Machine-learning estimates, not calculations

## Pm-3m Ni$_{3}$Ge(110) covered by I4/m Ti$_{5}$Se$_{4}$(100)
ML-predicted r2SCAN+rVV10 results
ideal work of separation: 2.03 J/m²

## I4/mmm HfH$_{2}$(112) covered by Pm-3m NbIr$_{3}$(110)
ML-predicted r2SCAN+rVV10 results
ideal work of separation: 4.08 J/m²

## Ti(0001) on LaGaO3(010) (orthorhombic perovskite structure)
ML-predicted r2SCAN+rVV10 results
remark: this method failed a lab check: a work of adhesion's change between two substrates
ideal work of separation: 4.89 J/m²

## P-3m1 Pd$_{3}$P$_{2}$S$_{8}$(0001) covered by P6$_{3}$/mmc CaIn$_{2}$P$_{2}$(0001)
ML-predicted r2SCAN+rVV10 results
ideal work of separation: 0.56 J/m²

## R-3 MgTiO$_{3}$(0001) covered by Pmmn Cu$_{3}$Al(100)
ML-predicted r2SCAN+rVV10 results
remark: this method failed a lab check: work of separation
ideal work of separation: 0.91 J/m²

## Fm-3m Pb(111) on R3m NiS(02-21)
ML-predicted r2SCAN+rVV10 results
ideal work of separation: 1.17 J/m²

## P6$_{3}$/mmc PdTe(10-10) covered by P4/mbm Nb$_{3}$B$_{2}$(111)
ML-predicted r2SCAN+rVV10 results
ideal work of separation: 2.62 J/m²

## Fm-3m SrS(100) on P213 FeSi(110)
ML-predicted r2SCAN+rVV10 results
ideal work of separation: 0.83 J/m²

## R-3c Ga$_{2}$O$_{3}$(0001) covered by Pnma NiSi(001)
ML-predicted r2SCAN+rVV10 results
remark: this method failed a lab check: work of separation
ideal work of separation: 1.77 J/m²

## Pm-3m BaSnO$_{3}$(100) covered by Im-3m Fe(100)
ML-predicted r2SCAN+rVV10 results
remark: this method failed a lab check: work of separation
ideal work of separation: 2.89 J/m²

## Sn(100) on rutile-type MgF$_{2}$(101)
ML-predicted r2SCAN+rVV10 results
remark: this method failed a lab check: a work of adhesion's change between two substrates
ideal work of separation: 0.3 J/m²

## Ru(0001) on aluminium diboride-type ScB$_{2}$(10−11)
ML-predicted r2SCAN+rVV10 results
remark: this method has passed no lab check, and failed one on pairs that react
ideal work of separation: 4.17 J/m²